| Formula | Method | Remark | E [GPa] |
|---|---|---|---|
| amorphous Si86Ir14 oxynitride with 9% N | ML-r²SCAN+rVV10 | a learned potential made the glass | 81 |
| amorphous In98Ga2 oxide | ML-r²SCAN+rVV10 | a learned potential made the glass | 109 |
| amorphous (ZnO)₀.₄₇(SiO₂)₀.₃₇(WO₃)₀.₁₆ | ML-r²SCAN+rVV10 | a learned potential made the glass | 62 |
| amorphous In₇Ge₁₂Se₈₁ (at.%) | ML-r²SCAN+rVV10 | a learned potential made the glass | 15 |
| amorphous Fe₃₁Zr₂₄B₄₅ (at.%) | ML-r2SCAN meta-GGA | a learned potential made the glass; the modulus is about 15% above a fully relaxed glass's | 190 |
| amorphous 70.1MgO–29.9P2O5 (mol%) | ML-r²SCAN+rVV10 | a learned potential made the glass | 80 |
| amorphous (Al₂O₃)₀.₃₂₈(SiO₂)₀.₄₇₃(Nb₂O₅)₀.₁₉₈ | ML-r²SCAN+rVV10 | a learned potential made the glass | 85 |
| amorphous Hf₆₀Co₃₆H₄ (at.%, ρ = 2.496 g/cm³) | ML-r²SCAN+rVV10 | a learned potential made the glass | 117 |
| amorphous In₂O₃–ZnO–Ga₂O₃ (32.8 mol% In₂O₃, 47.3 mol% ZnO, 19.8 mol% Ga₂O₃) | ML-r²SCAN+rVV10 | a learned potential made the glass | 104 |
| amorphous Sn54Ba30In13Zn3 oxide | ML-r²SCAN+rVV10 | a learned potential made the glass | 78 |
| amorphous Ge52Si12Te36 | ML-r²SCAN+rVV10 | a learned potential made the glass | 43 |
| amorphous As₆₄Te₁₆Se₂₀ (at.%) | ML-r²SCAN+rVV10 | a learned potential made the glass | 20 |
| amorphous Hf₀.₄₇Si₀.₃Al₀.₂₃O₀.₈₀₉N₀.₇₁₇ | ML-r²SCAN+rVV10 | a learned potential made the glass | 162 |
| amorphous (TiO₂)₀.₈₅₁(Ga₂O₃)₀.₁₄₉ | ML-r²SCAN+rVV10 | a learned potential made the glass | 120 |
| amorphous (HfO₂)₀.₅₃₂(Lu₂O₃)₀.₁₇₅(Al₂O₃)₀.₁₂₃(SiO₂)₀.₁₆₉ | ML-r²SCAN+rVV10 | a learned potential made the glass | 127 |
| amorphous In44Y28Mg18Zn10 oxide | ML-r²SCAN+rVV10 | a learned potential made the glass | 109 |
| amorphous (BaO)₀.₅₂(HfO₂)₀.₄₈ | ML-r²SCAN+rVV10 | a learned potential made the glass | 63 |
| amorphous La₀.₇₇Ge₀.₂₃O₀.₇₀₉N₀.₆₀₄ | ML-r²SCAN+rVV10 | a learned potential made the glass | 75 |
| amorphous Hf92La8 oxynitride with 60% N | ML-r²SCAN+rVV10 | a learned potential made the glass | 156 |
| amorphous Mo70Zr5Ge11B14 | ML-r2SCAN meta-GGA | a learned potential made the glass; the modulus is about 15% above a fully relaxed glass's | 182 |
| amorphous (Ta₂O₅)₀.₈₆₉(ZrO₂)₀.₁₃₁ | ML-r²SCAN+rVV10 | a learned potential made the glass | 94 |
| amorphous Si48Ta39Ti13 oxide | ML-r²SCAN+rVV10 | a learned potential made the glass | 74 |
| amorphous Si76Fe18Nb6 oxide | ML-r²SCAN+rVV10 | a learned potential made the glass | 62 |
| amorphous Ti83Hf17 oxide | ML-r²SCAN+rVV10 | a learned potential made the glass | 129 |